SnLaTe (space group P4/nmm) by ML-r2SCAN meta-GGA -> ħω_p 4.31 eV
Pt3PdW2 (space group Pmm2) by ML-r2SCAN meta-GGA -> ħω_p 5.53 eV
Cu3La10Ca3 (space group P-3m1) by ML-r2SCAN meta-GGA -> ħω_p 1.95 eV
PuMn2Li3S6 (space group C2/m) by ML-r2SCAN meta-GGA -> ħω_p 1.08 eV
Ga4AuCo3 (space group P4/mmm) by ML-r2SCAN meta-GGA -> ħω_p 4.69 eV
ZnCo2Mn (space group I422) by ML-r2SCAN meta-GGA -> ħω_p 3.79 eV
Zr8Sc2Zn19Fe (space group P3m1) by ML-r2SCAN meta-GGA -> ħω_p 1.92 eV
Rh2Ag4Y2Ca5Ba (space group P3m1) by ML-r2SCAN meta-GGA -> ħω_p 2.67 eV
Ni9Fe2Mo (space group C2/m) by ML-r2SCAN meta-GGA -> ħω_p 2.84 eV
AgTa3N (space group Fm-3m) by ML-r2SCAN meta-GGA -> ħω_p 3.53 eV
Ta7As4 (space group C2/m) by ML-r2SCAN meta-GGA -> ħω_p 2.48 eV
Co4Hf3Sc (space group Pmmm) by ML-r2SCAN meta-GGA -> ħω_p 4.36 eV
Ag2Pt2Pd5 (space group P-1) by ML-r2SCAN meta-GGA -> ħω_p 4.12 eV
Au2Rh3Cr (space group P-3m1) by ML-r2SCAN meta-GGA -> ħω_p 4.27 eV
TiY3Te2 (space group Cmcm) by ML-r2SCAN meta-GGA -> ħω_p 1.92 eV
SnHfAg2 (space group P4/mmm) by ML-r2SCAN meta-GGA -> ħω_p 4.43 eV
HgNbTe3Se (space group R3) by ML-r2SCAN+rVV10 -> ħω_p 2.03 eV
GaMn2Y8Sr4Ge9 (space group P4mm) by ML-r2SCAN meta-GGA -> ħω_p 1.48 eV
AlCuLa (space group P4/nmm) by ML-r2SCAN+rVV10 -> ħω_p 4.07 eV
SnZn2Ga4 (space group P-1) by ML-r2SCAN meta-GGA -> ħω_p 7.49 eV
Au6Cu5Ge (space group Immm) by ML-r2SCAN meta-GGA -> ħω_p 6.40 eV
AuHf4C2N (space group R-3m) by ML-r2SCAN meta-GGA -> ħω_p 3.98 eV
Lu3P2Si2 (space group C2/m) by ML-r2SCAN meta-GGA -> ħω_p 3.28 eV
Pt5Ga2AlHf2 (space group P4mm) by ML-r2SCAN meta-GGA -> ħω_p 4.27 eV
In3Co4Sn2Pt15 (space group P4/nmm) by ML-r2SCAN meta-GGA -> ħω_p 3.38 eV
Th4Ge3S (space group I4/mmm) by ML-r2SCAN+rVV10 -> ħω_p 3.65 eV
Ni15Ru4Ge (space group P4/mmm) by ML-r2SCAN meta-GGA -> ħω_p 3.59 eV
Rh2Ti6N (space group P21/c) by ML-r2SCAN meta-GGA -> ħω_p 1.87 eV
Bi4Zr (space group P4/mcc) by ML-r2SCAN+rVV10 -> ħω_p 3.95 eV
Ir2SrSb (space group Fm-3m) by ML-r2SCAN meta-GGA -> unscreened plasma frequency ωp from the r²SCAN functional 4.48 eV
IrCoV6 (space group Pm-3) by ML-r2SCAN meta-GGA -> ħω_p 3.31 eV
Cu7IrAu6 (space group Cmmm) by ML-r2SCAN meta-GGA -> ħω_p 5.40 eV